Task: estimate the ML-r²SCAN with HSE06 band edges result for a MoIr contact on InGaAs<sub>2</sub>(110) (remark: this method failed a lab check).
Answer: electron Schottky barrier -0.2 eV

Task: estimate the ML-r²SCAN with HSE06 band edges result for a La<sub>2</sub>Ni<sub>3</sub> contact on c-BN(110) (remark: this method failed a lab check).
Answer: electron Schottky barrier 2.3 eV

Q: What does ML-r²SCAN with HSE06 band edges give for a SrVO<sub>3</sub> contact on GaN(000-1) (remark: this method failed a lab check)?
A: The electron Schottky barrier is 2.4 eV.

Q: What does ML-r²SCAN with HSE06 band edges give for a V<sub>3</sub>Ir contact on 4H-SiC(000-1) (remark: this method failed a lab check)?
A: The electron Schottky barrier is 1.4 eV.

Q: What does ML-r²SCAN with HSE06 band edges give for an ErPt<sub>2</sub> contact on ZnS(001) (remark: this method failed a lab check; 4f levels left out)?
A: The electron Schottky barrier is 0.9 eV.

Q: What does ML-r²SCAN with HSE06 band edges give for a ZrOs<sub>2</sub> contact on InAlP<sub>2</sub>(001) (remark: this method failed a lab check)?
A: The electron Schottky barrier is 0.9 eV.

Q: What does ML-r²SCAN with HSE06 band edges give for LaZn5 on Ga2AsSb(001) (remark: this method failed a lab check)?
A: The electron Schottky barrier is -0.1 eV.

Task: estimate the ML-r²SCAN with HSE06 band edges result for a PdSn contact on GaN(000-1) (remark: this method failed a lab check).
Answer: electron Schottky barrier 1.7 eV

Task: estimate the ML-r²SCAN with HSE06 band edges result for a PdH contact on CdTe(001) (remark: this method failed a lab check).
Answer: electron Schottky barrier 0.3 eV

Q: What does ML-r²SCAN with HSE06 band edges give for a ZrIr<sub>3</sub> contact on diamond(111) (remark: this method failed a lab check)?
A: The electron Schottky barrier is 4.2 eV.

Q: What does ML-r²SCAN with HSE06 band edges give for an Au<sub>2</sub>Ga contact on AlN(0001) (remark: this method failed a lab check)?
A: The electron Schottky barrier is 2.5 eV.

Q: What does ML-r²SCAN with HSE06 band edges give for a PtSn contact on O-terminated diamond(001) (remark: this method failed a lab check)?
A: The electron Schottky barrier is 3.1 eV.

Q: What does ML-r²SCAN with HSE06 band edges give for a MgLa contact on AlGaN<sub>2</sub>(0001) (remark: this method failed a lab check)?
A: The electron Schottky barrier is 0.8 eV.

Q: What does ML-r²SCAN with HSE06 band edges give for a Ti<sub>5</sub>Sn<sub>3</sub> contact on AlN(10-10) (remark: this method failed a lab check)?
A: The electron Schottky barrier is 2.4 eV.

Task: estimate the ML-r²SCAN with HSE06 band edges result for Sc5Sn3 on SiGe(001) (remark: this method failed a lab check).
Answer: electron Schottky barrier 0.3 eV

Q: What does ML-r²SCAN with HSE06 band edges give for a Mg<sub>2</sub>Cu contact on β-Ga<sub>2</sub>O<sub>3</sub>(010) (remark: this method failed a lab check)?
A: The electron Schottky barrier is 0.2 eV.